Estimates, from a fitted model

# ML-estimated bandgap [eV]; ML-estimated Debye temperature [kelvins]
La0.39Al0.61As | 0.78, 320
Ag1 Er1 Eu1 S3 | 2.0, 240
Bi2WBr0.02I1.98O11 | 3.2, 240
H2Se | 4.2, 170
S4 Sb1 Te4 Zn4 (space group F-43m, cubic) | 1.2, 220
Cs2Sn3Hg0.9Cd0.1Se8 | 1.9, 140
Mn0.97Y0.495Dy1.485O4 (space group Fd-3m, cubic) | 3.4, 420
Bi2Te1.87Se1.13 | 0.26, 170